Output of a DFT surrogate for real and hypothetical materials (not first-principles results).

Formula & Symmetry & Theory & Transverse sound velocity [km/s] \\
\hline
Ru2NiAl5 & Pbam & ML-DFT-r2SCAN & 3.88 \\
Y$_{3}$Te$_{2}$ & R$\bar{3}$c & ML-DFT-r2SCAN & 2.10 \\